These calculated values have been blurred a little, so none is exact.

For an aluminum–boron defect pair (AlSi–BC) in 3C-carborundum (F4̄3m, #216) (remark: Al_Si(0) may not be converged), the approximate HSE06 pairing energy (positive = bound) for neutral defects is 0.92 eV.
This section concerns the tetragonal MgGeP₂(100)/hexagonal GaN(112̄0) interface, whose valence band offset ΔEv (positive if lower in the substrate) in approximate r²SCAN+rVV10 with HSE06 band edges is 1.6 eV.
If you need the pairing energy (positive = bound) for (Cl_S-V_S)⁺ formed from Cl_S⁺ + V_S⁰ for a chlorine–vacancy defect pair (ClS–VS) in tungstenite (tungsten(IV) sulfide) (P6₃/mmc, #194), approximate r²SCAN gives 0.2 eV.
Here the E_seg at the most stable site for Au with I in solid solution (900 K) is given by approximate r²SCAN as about -1.21 eV.
Q: What is the approximate r²SCAN+rVV10 work of separation W_sep for cubic Pt(111) on a cubic Ir(111) substrate? A: about 4.6 J/m2.
For CdCl2 on GaS (remark: this method failed a lab check: barrier for holes), we find the approximate r²SCAN+rVV10 with HSE06 band edges valence band offset ΔEv (positive if lower in the top layer) to be 2.47 eV.
